Surrogate-model predictions for real and hypothetical materials (not first-principles results)

Calculations on the Ga4P2O9(01-12) surface (No. 165) with ML-r2SCAN yield an ionization potential of 6.4 eV.
Calculations on the Gd4Sc4W3MoO24(001) surface (No. 1) with ML-r2SCAN yield an ionization potential of 6.8 eV.
Calculations on the InScN2(010) surface (No. 26) with ML-r2SCAN yield an ionization potential of 5.2 eV.
With ML-r2SCAN+rVV10, we obtain for the Be15MnS16(111) surface (No. 217) an ionization potential of 6.0 eV.
Calculations on the LaBiO4(110) surface (No. 88) with ML-r2SCAN+U+rVV10 yield an ionization potential of 6.4 eV.
With ML-r2SCAN, we obtain for the SrYTiN3(10-1) surface (No. 15) an ionization potential of 3.1 eV.
Calculations on the monoclinic strontium chromate(10-1) surface with ML-r2SCAN yield an ionization potential of 7.6 eV.
With ML-r2SCAN+rVV10, we obtain for the KLaSiS4(001) surface (No. 11) an ionization potential of 4.4 eV.
Calculations on the Na3LuCrSCl7(101) surface (No. 139) with ML-r2SCAN+rVV10 yield an ionization potential of 5.9 eV.
Calculations on the ZnMnCl4(011) surface (No. 14) with ML-r2SCAN+U+rVV10 yield an ionization potential of 7.3 eV.
Calculations on the SrAl2CdAsF3(21-31) surface (No. 146) with ML-r2SCAN+rVV10 yield an ionization potential of 4.1 eV.
With ML-r2SCAN+rVV10, we obtain for the Sr2UCo3AgO10(12-30) surface (No. 176) an ionization potential of 4.7 eV.
Calculations on the (211) face of Cs2S (caesium sulfide) (No. 140) with ML-r2SCAN+rVV10 yield an ionization potential of 2.5 eV.
With ML-r2SCAN+U, we obtain for the (111) surface of Ca2NiWO6 (Fm-3m) an ionization potential of 5.0 eV.
Calculations on the CaSnTeO6(110) surface (No. 33) with ML-r2SCAN+rVV10 yield an ionization potential of 6.4 eV.
With ML-r2SCAN+rVV10, we obtain for the Na2Ba3Bi4(010) surface (No. 14) an ionization potential of 3.1 eV.
With ML-r2SCAN, we obtain for the CaCeTiO5(001) surface (No. 11) an ionization potential of 6.2 eV.
Calculations on the K6MnZrTiO4H8(010) surface (No. 12) with ML-r2SCAN+rVV10 yield an ionization potential of 2.2 eV.
With ML-r2SCAN+rVV10, we obtain for the (001) surface of MnTe (F-43m) an ionization potential of 5.9 eV.
With ML-r2SCAN, we obtain for the ZnMoN2(10-10) surface (No. 186) an ionization potential of 4.1 eV.
Calculations on the (0001) face of MnBr2 (manganese bromide) (No. 166) with ML-r2SCAN+rVV10 yield an ionization potential of 6.7 eV.
Calculations on the NiOsP8F24(11-20) surface (No. 160) with ML-r2SCAN+rVV10 yield an ionization potential of 6.0 eV.
Calculations on the ZnCd2S3(010) surface (No. 65) with ML-r2SCAN yield an ionization potential of 6.0 eV.
Calculations on the (0001) surface of WGeTe3 (P-31m) with ML-r2SCAN+D4 yield an ionization potential of 4.9 eV.